These notes report only estimates from a machine-learned model of what the named methods would give, not calculations or measurements. Some random noise has been added.

Within ML-predicted r2SCAN, the interfacial segregation energy (energy at the preferred interface site, taking the semiconductor interior as zero) for YGa2 on Si(111) with Al on the Si sublattice at the interface (remark: an idealized interface) comes to about -1.31 eV.
In this work, the cumulative binding energy for the vacancy-dopant cluster C3NV in germanium (remark: all defects neutral) at the ML-predicted HSE06 level is about 2.0 eV.
The ML-predicted HSE06 number for the neutral-pair binding energy of Na at an interstitial site with interstitial Cr as its nearest neighbour in silicon is 0.8 eV.
At the ML-predicted r2SCAN level, the minimum segregation energy (interface minus semiconductor interior, at the most favourable site) for the Bi-on-Si substitution placed at the YGa-on-Si(111) interface (remark: an idealized interface) is -1.99 eV.
In ML-predicted HSE06, the neutral-pair binding energy associated with the Hf vacancy directly beside Ge substituting for Hf in hafnon, HfSiO4 is about 0.64 eV.
For reference, the ML-predicted HSE06 binding energy (drop in energy from two distant neutral defects to one neutral pair) for F at an interstitial site immediately neighbouring Li at an interstitial site in SiGe (F-43m) is 1.14 eV.
Property: binding energy (energy released when two neutral defects form a neutral pair); system: the Na-on-Si substitution and the Pd_i defect side by side in SiGe (F-43m); ML-predicted HSE06 value: 2.24 eV.
Turning to a single B interstitial at the interface that SiGe3(001) forms with amorphous Y0.8Ta0.2O1.7 (remark: an idealized interface; a learned potential made the glass), the ML-predicted r2SCAN segregation energy (minimum dopant energy over interface sites minus its energy within the semiconductor) amounts to -2.38 eV.
The ML-predicted HSE06 prediction for the binding energy of the nearest-neighbour configuration of substitutional Ni on the Ge site and the Ba_Ge substitutional defect in Ge (Fd-3m) (remark: all defects neutral) is 1.70 eV.
For an overlayer of Na(110) on LaAlO3(10-10) (rhombohedral perovskite structure) with 1.45 ML of Zr at the buried interface (remark: not checked against measurements), the ML-predicted r2SCAN relaxed work of adhesion is 1.2 J/m².
In ML-predicted r2SCAN, the dopant segregation energy (best interface site relative to the semiconductor interior, negative if the interface is preferred) associated with a substitutional P atom located at the SiGe(001)/TiGe2 (C54) boundary (remark: an idealized interface) is -1.4 eV.
Property: minimum segregation energy (interface minus semiconductor interior, at the most favourable site); system: amorphous Y2O3 on SiGe(001) with a substitutional Al atom at the interface (remark: an idealized interface; a learned potential made the glass); ML-predicted r2SCAN value: about -0.8 eV.
